# Output of a DFT surrogate for materials that may not exist (not simulated directly)

According to ML-r2SCAN, Hf4PbB7 [I4/mcm] has a Poisson's ratio σ of 0.186.

According to ML-r2SCAN, MgCaY2Rh4 [R-3m] has an unscreened Drude plasma energy of 5.08 eV.

At the ML-r2SCAN level, MnF(SF4) [C2/c] shows an estimated direct gap Eg^dir of 2.14 eV.

According to ML-r²SCAN+rVV10, the rhombohedral Ga2O3(01-12)/KI(100) interface has a minimum atom–atom distance between film and substrate of 2.68 Å.